Surrogate-model predictions

formula	symmetry	case	method	remark	result
theta-Al2O3	C2/m	Mg on Al's site next to Na on Al's site	ML-estimated hybrid DFT (HSE06)	-	E<sub>b</sub> for E<sub>F</sub> at the CBM (positive if bound) -1.03 eV
zinc-blende Si<sub>0.5</sub>Ge<sub>0.5</sub>	-	vacancy–bismuth complex (v<sub>Si</sub>–Bi<sub>Si</sub>), alloy in an ordered configuration	estimated hybrid DFT (HSE06)	shallow levels aren't counted	(+/0) thermodynamic transition level above the valence band edge 0.16 eV